These calculated values have been blurred a little, so none is exact

Crystal  Space group  System  Functional  Result
polar orthorhombic hafnium(IV) oxide  Pca2₁  Mg substitutional on Hf neighboring H in an interstitial position  approximate HSE06 hybrid DFT  (−/3−) charge transition level above the VBM 4.76 eV
α-Al2O3  R-3c  C on O's site next to Zn on Al's site  approximate HSE06 hybrid DFT  (2+/+) charge transition level above the VBM 3.52 eV
β-Ga2O3  C2/m  Be on Ga's site next to Zr on Ga's site  approximate HSE06 hybrid DFT  binding energy of the complex for Fermi level at the host's own trapped hole's level (positive = bound) -0.08 eV
hafnium zirconate  Pc  Ta substitutional on Hf neighboring an Y substitutional on Zr, ordered alloy  approximate HSE06 hybrid DFT  binding energy of the complex for neutral pair from neutral constituents (positive = bound) 4.9 eV